Surrogate-model predictions (not calculations):

ML-r2SCAN+rVV10 run on Ca₅PbS₆ in C2/m (remark: without LO-TO splitting) finished: highest zone-center phonon frequency = 287 cm⁻¹
ML-r2SCAN with HSE06 band edges run on NaBiTi2O6 in Amm2, N on O's site (remark: further charges may be stable) finished: transition level above valence band (+1/0) = 0.99 eV
ML-r2SCAN+rVV10 run on SrSn₂As₂(1 0 3) surface in P4₂mc finished: ionization potential = 4.03 eV
ML-r2SCAN+rVV10 with HSE06 band edges run on BN(0001) (P6₃/mmc) covered by Nb₃Al₂C(110) (P4₁32) (remark: this method failed a lab check) finished: electron barrier = 2.22 eV
ML-r2SCAN run on Y₃InO₆(14-50) surface in R-3, from the bulk band edges finished: ionization potential = 5.53 eV
ML-r2SCAN run on YC₃N₅ in P2₁/c finished: mean linear thermal expansion at 300 K = 8.9 ppm/K
ML-r2SCAN run on ordered Sr₀.₅Ca₃.₅GdFe₇Ge₄O₂₄(1 1 -2) surface in P2₁/m, from the bulk band edges finished: ionization potential = 6.41 eV
ML-r2SCAN run on Hf₆TiNb₂C₉N₂ in P4/mmm finished: formation energy = -1.00 eV per atom
ML-PBEsol run on Sc₂PdAu in Fm-3m finished: resistivity at 300 K = 17.6 μΩ cm
ML-HSE06 run on Zn₂SeO₄ in C2/c, selenium-on-zinc antisite (remark: further charges may be stable) finished: transition level above valence band (+1/0) = 1.95 eV
ML-r2SCAN run on Zr₃NiIr₂Zn₃ in P-62m finished: formation energy = -0.66 eV per atom
ML-r2SCAN+rVV10 run on glassy Y₀.₆₆Ta₀.₃₄O₁.₈₄ (remark: a learned potential made the glass) finished: formation energy = -3.60 eV/atom
an ML model of a dielectric-dependent hybrid + spin-orbit coupling run on β-Al₀.₂₅In₀.₂₅Ga₁.₅O₃/β-(Al₀.₂₅Ga₀.₇₅)₂O₃ interface, coherently strained to (001)-oriented β-In₀.₂₅Ga₁.₇₅O₃ (remark: this method failed a lab check) finished: hole barrier from the first layer into the second = -0.04 eV
ML-r2SCAN+rVV10 run on glassy K₀.₃₉Si₀.₃₈Ti₀.₁₂B₀.₁₁O₁.₃₆ (remark: a learned potential made the glass) finished: formation energy = -2.78 eV/atom
ML-HSE06 on a learned potential's paths run on CaDyYO₄ in P2₁/c, Va_Ca migration, ion charge: 2, path: the easiest finished: migration barrier = 1.30 eV
ML-r2SCAN+rVV10 run on RbLuO₂(0001) (R-3m) grown on LiCoO₂(0001) (R-3m), lattice match 2 (remark: this method failed a lab check) finished: work of separation = 1.18 J/m²